single-layer WSSe (S side down)/Pd(111) by ML-r2SCAN+rVV10 => unrelaxed work of separation 1.32 J/m²
single-layer BiOI/Cu3Au(111) by ML-r2SCAN+rVV10 => unrelaxed work of separation 0.47 J/m²
single-layer MoSSe (S side down)/ZrSiS by ML-r2SCAN+rVV10 => unrelaxed work of separation 0.31 J/m²
monolayer HfSe2 on Nb(110) by ML-r2SCAN+rVV10 => unrelaxed work of separation 1.80 J/m²
single-layer ZrSe3/TaS2 by ML-r2SCAN+rVV10 => unrelaxed work of separation 0.32 J/m²
single-layer α-In2Se3 (tetrahedral In down)/TaN(110) by ML-r2SCAN+rVV10 => unrelaxed work of separation 4.72 J/m²
monolayer PbI2 on TaC(100) by ML-r2SCAN+rVV10 => unrelaxed work of separation 0.36 J/m²
monolayer PtS2 on Sb(0001) by ML-r2SCAN+rVV10 => unrelaxed work of separation 0.26 J/m²
monolayer WSi2N4 on IrTe2 by ML-r2SCAN+rVV10 => unrelaxed work of separation 0.29 J/m²
monolayer MoSi2N4 on HfN(100) by ML-r2SCAN+rVV10 => unrelaxed work of separation 0.83 J/m²
single-layer SnSe/Sn(101) by ML-r2SCAN+rVV10 => unrelaxed work of separation 0.54 J/m²
single-layer SnS/Pd(110) by ML-r2SCAN+rVV10 => unrelaxed work of separation 3.01 J/m²
single-layer InSe/Cd(10-10) by ML-r2SCAN+rVV10 => unrelaxed work of separation 0.34 J/m²
single-layer TiS3/HfSiS by ML-r2SCAN+rVV10 => unrelaxed work of separation 0.33 J/m²
single-layer ZrSe3/Pd(100) by ML-r2SCAN+rVV10 => unrelaxed work of separation 2.00 J/m²
single-layer h-BN/ZrTe2 by ML-r2SCAN+rVV10 => unrelaxed work of separation 0.25 J/m²